{"compound": "Na3LiHf2S6", "space_group": "C2/m", "system": "substitutional scandium impurity at the hafnium site", "method": "an ML model of the study of a defect (r2SCAN, against HSE06's band edges)", "remark": "further charges may be stable", "defect's formation energy in mid-gap, under the growth that favours it [eV]": -0.10}
{"compound": "Y2GeO5", "space_group": "C2/c", "system": "Ti on Y's site", "method": "an ML model of the study of a defect (r2SCAN, against HSE06's band edges, with one trapped carrier's self-interaction removed)", "remark": "further charges may be stable", "defect's formation energy in mid-gap, under the growth that favours it [eV]": 0.57}
{"compound": "CdBe3S4", "space_group": "P-43m", "system": "Be vacancy, in the growth that favours it most", "method": "ML-r2SCAN with HSE06 band edges", "remark": "further charges may be stable", "formation energy with Fermi level in mid gap [eV]": 0.61}
{"compound": "GaSe", "space_group": "P63/mmc", "system": "boron in an interstitial position", "method": "an ML model of the study of a defect (r2SCAN+rVV10, against HSE06's band edges)", "remark": "further charges may be stable", "defect's formation energy in mid-gap, under the growth that favours it [eV]": 3.73}
{"compound": "MgCd2Se2S", "space_group": "Cmc21", "system": "sulfur-site vacancy, in the growth that favours it most", "method": "ML-r2SCAN+rVV10 with HSE06 band edges", "remark": "further charges may be stable", "formation energy with Fermi level in mid gap [eV]": 1.48}
{"compound": "Ge7Si9", "space_group": "Pm", "system": "substitutional aluminum impurity at the germanium site, in the growth that favours it most", "method": "ML-r2SCAN with HSE06 band edges", "remark": "further charges may be stable", "formation energy with Fermi level in mid gap [eV]": 0.27}
{"compound": "CaTa4O11", "space_group": "P6322", "system": "interstitial Fe", "method": "an ML model of the study of a defect (r2SCAN, against HSE06's band edges)", "remark": "further charges may be stable", "defect's formation energy in mid-gap, under the growth that favours it [eV]": -0.30}
{"compound": "Sr3CaB8O16", "space_group": "Pba2", "system": "substitutional lanthanum impurity at the strontium site, in the growth that favours it most", "method": "ML-r2SCAN with HSE06 band edges", "remark": "further charges may be stable", "formation energy with Fermi level in mid gap [eV]": -0.30}
{"compound": "Nb3AlGa2O12", "space_group": "P4/m", "system": "Gd on Nb's site, in the growth that favours it most", "method": "ML-r2SCAN with HSE06 band edges", "remark": "further charges may be stable", "formation energy with Fermi level in mid gap [eV]": 1.89}
{"compound": "Mg2BrCl3", "space_group": "R-3m", "system": "substitutional neodymium impurity at the magnesium site, in the growth that favours it most", "method": "ML-r2SCAN+rVV10 with HSE06 band edges", "remark": "further charges may be stable", "formation energy with Fermi level in mid gap [eV]": 0.03}
{"compound": "Ba5SrO6", "space_group": "C2/m", "system": "substitutional lithium impurity at the strontium site, in the growth that favours it most", "method": "ML-r2SCAN with HSE06 band edges", "remark": "further charges may be stable", "formation energy with Fermi level in mid gap [eV]": 0.50}
{"compound": "Y4N2Te3", "space_group": "Pnna", "system": "substitutional magnesium impurity at the yttrium site", "method": "an ML model of the study of a defect (r2SCAN, against HSE06's band edges)", "remark": "further charges may be stable", "defect's formation energy in mid-gap, under the growth that favours it [eV]": 1.00}
{"compound": "Ca2Al5Hg3Sb5Te5", "space_group": "R3m", "system": "La on Hg's site", "method": "an ML model of the study of a defect (r2SCAN+rVV10, against HSE06's band edges)", "remark": "further charges may be stable", "defect's formation energy in mid-gap, under the growth that favours it [eV]": 1.91}
{"compound": "Ba2OTe", "space_group": "P4/nmm", "system": "substitutional potassium impurity at the barium site, in the growth that favours it most", "method": "ML-r2SCAN+rVV10 with HSE06 band edges", "remark": "further charges may be stable", "formation energy with Fermi level in mid gap [eV]": 0.24}
{"compound": "Mg3BeO4", "space_group": "P-43m", "system": "substitutional cobalt impurity at the magnesium site, in the growth that favours it most", "method": "ML-r2SCAN with HSE06 band edges", "remark": "further charges may be stable", "formation energy with Fermi level in mid gap [eV]": 0.10}
{"compound": "Ba2TmVO6", "space_group": "Fm-3m", "system": "oxygen-site vacancy, in the growth that favours it most", "method": "ML-r2SCAN with HSE06 band edges", "remark": "further charges may be stable", "formation energy with Fermi level in mid gap [eV]": -2.14}
{"compound": "ScWN3", "space_group": "R3c", "system": "ruthenium in an interstitial position, in the growth that favours it most", "method": "ML-r2SCAN with HSE06 band edges", "remark": "further charges may be stable", "formation energy with Fermi level in mid gap [eV]": 1.45}
{"compound": "MgTe2O5", "space_group": "Pbcn", "system": "substitutional bromine impurity at the tellurium site, in the growth that favours it most", "method": "ML-r2SCAN with HSE06 band edges", "remark": "further charges may be stable", "formation energy with Fermi level in mid gap [eV]": 1.68}
{"compound": "ZnSe", "space_group": "P63mc", "system": "substitutional aluminum impurity at the zinc site", "method": "an ML model of the study of a defect (r2SCAN, against HSE06's band edges, with one trapped carrier's self-interaction removed)", "remark": "further charges may be stable", "defect's formation energy in mid-gap, under the growth that favours it [eV]": -0.27}
{"compound": "Y2O2S", "space_group": "P-3m1", "system": "substitutional fluorine impurity at the sulfur site, in the growth that favours it most", "method": "ML-r2SCAN with HSE06 band edges", "remark": "further charges may be stable", "formation energy with Fermi level in mid gap [eV]": -0.63}
{"compound": "Rh2Ge3Se3", "space_group": "R-3", "system": "hydrogen in an interstitial position, in the growth that favours it most", "method": "ML-r2SCAN with HSE06 band edges", "remark": "further charges may be stable", "formation energy with Fermi level in mid gap [eV]": 1.38}
{"compound": "ZnP2", "space_group": "P21/c", "system": "substitutional iridium impurity at the phosphorus site", "method": "an ML model of the study of a defect (r2SCAN, against HSE06's band edges)", "remark": "further charges may be stable", "defect's formation energy in mid-gap, under the growth that favours it [eV]": 2.89}
{"compound": "Al2O3", "space_group": "C2/m", "system": "substitutional sodium impurity at the aluminum site", "method": "an ML model of the study of a defect (r2SCAN, against HSE06's band edges, with one trapped carrier's self-interaction removed)", "remark": "further charges may be stable", "defect's formation energy in mid-gap, under the growth that favours it [eV]": 1.17}
{"compound": "Ga3AlN4", "space_group": "Cm", "system": "substitutional oxygen impurity at the nitrogen site, in the growth that favours it most", "method": "ML-r2SCAN with HSE06 band edges", "remark": "further charges may be stable", "formation energy with Fermi level in mid gap [eV]": 0.20}
{"compound": "Mg2BeTe3", "space_group": "Cmc21", "system": "tellurium-site vacancy, in the growth that favours it most", "method": "ML-r2SCAN+rVV10 with HSE06 band edges", "remark": "further charges may be stable", "formation energy with Fermi level in mid gap [eV]": 2.72}
{"compound": "As4S4", "space_group": "P21/c", "system": "Sc on As's site", "method": "an ML model of the study of a defect (r2SCAN+rVV10, against HSE06's band edges)", "remark": "further charges may be stable", "defect's formation energy in mid-gap, under the growth that favours it [eV]": 1.74}
{"compound": "BaInGaF6", "space_group": "P3m1", "system": "substitutional oxygen impurity at the fluorine site, in the growth that favours it most", "method": "ML-r2SCAN with HSE06 band edges", "remark": "further charges may be stable", "formation energy with Fermi level in mid gap [eV]": 0.44}
{"compound": "SrHg3Te4", "space_group": "P-43m", "system": "interstitial Te, in the growth that favours it most", "method": "ML-r2SCAN+rVV10 with HSE06 band edges", "remark": "further charges may be stable", "formation energy with Fermi level in mid gap [eV]": 0.97}
{"compound": "InSbSe3", "space_group": "P21/m", "system": "selenium on the antimony site, in the growth that favours it most", "method": "ML-r2SCAN+rVV10 with HSE06 band edges", "remark": "further charges may be stable", "formation energy with Fermi level in mid gap [eV]": 0.84}
{"compound": "Cs3PS4", "space_group": "Pnma", "system": "cesium-site vacancy, in the growth that favours it most", "method": "ML-r2SCAN+rVV10 with HSE06 band edges", "remark": "further charges may be stable", "formation energy with Fermi level in mid gap [eV]": -0.22}
{"compound": "Ra2BiGaSe5", "space_group": "Cmc21", "system": "selenium-site vacancy, in the growth that favours it most", "method": "ML-r2SCAN+rVV10 with HSE06 band edges", "remark": "further charges may be stable", "formation energy with Fermi level in mid gap [eV]": 1.10}
{"compound": "InP", "space_group": "P63mc", "system": "Si on P's site", "method": "an ML model of the study of a defect (r2SCAN, against HSE06's band edges)", "remark": "further charges may be stable", "defect's formation energy in mid-gap, under the growth that favours it [eV]": 0.95}